Estimates for ideal, clean interfaces

VRh₃ (100)/K₂UO₄ (001) interface by surrogate r2SCAN+rVV10 (remark: this method failed a lab check: work of separation) -> work of separation 0.85 J/m²
SrPd₅ (101̄0)/ZnGa₂Se₄ (100) interface by surrogate r2SCAN+rVV10 (remark: this method failed a lab check: work of separation) -> work of separation 1.18 J/m²
Ag₂O (110)/YNiBi (110) interface by surrogate r2SCAN+rVV10 -> work of separation 3.65 J/m²
SrAg₅ (112̄1)/LiNbO₃ (112̄0) interface by surrogate r2SCAN+rVV10 (remark: this method failed a lab check: work of separation) -> work of separation 1.07 J/m²
I4/mcm Pt3Ge(101) on R-3m Bi(01-12) by surrogate r2SCAN+rVV10 -> work of separation 1.76 J/m²
I4/mmm TiGa3(112) on Pm-3m CsBr(110) by surrogate r2SCAN+rVV10 (remark: this method failed a lab check: work of separation) -> work of separation 0.32 J/m²
Ti₃AlC (100)/YbSi₂ (112̄0) interface by surrogate r2SCAN+rVV10 -> work of separation 2.77 J/m²
ferroelectric orthorhombic HfO₂ (100)/ScBO₃ (101̄4) interface by surrogate r2SCAN+rVV10 -> work of separation 1.13 J/m²
AuSn₄ (010)/InTe (110) interface by surrogate r2SCAN+rVV10 -> work of separation 0.73 J/m²
DyH₂ (111)/NbB (010) interface by surrogate r2SCAN+rVV10 -> work of separation 2.65 J/m²
WB (001)/RuTe₂ (110) interface by surrogate r2SCAN+rVV10 (remark: this method failed a lab check: work of separation) -> work of separation 1.91 J/m²
YPt₃ (100)/cubic CdS (110) interface by surrogate r2SCAN+rVV10 (remark: this method failed a lab check: work of separation) -> work of separation 1.67 J/m²